Machine-learning estimates, not calculations

According to ML-predicted HSE06, Sr at the In position neighboring Sc at the In position in bixbyite In2O3 has a binding energy of the complex for Fermi energy at mid-gap (positive = bound) of 0.09 eV.
According to surrogate HSE06, a substitutional Pd atom neighboring a substitutional In atom in diamond cubic Si in Fd-3m has a binding energy of the complex for (In_Si-Pd_Si)^0 formed from In_Si^- + Pd_Si^+ (positive = bound) of 0.99 eV.